Machine-learning estimates for possibly hypothetical materials (not calculations)

formula	method	remark	result
a-SiO2/a-HfO2 heterostructure with a ternary oxide interlayer of 50 cation% Al and 50 cation% Mg	ML-DFT (r2SCAN)	a learned potential made the glass; this method failed a lab check; the HfO2 is largely crystalline	threshold voltage shift -0.13 V
tetragonal Mn2Au(110) deposited on cubic SnF3(100)	ML-r2SCAN+rVV10	this method failed a lab check	work of separation 0.8 J/m2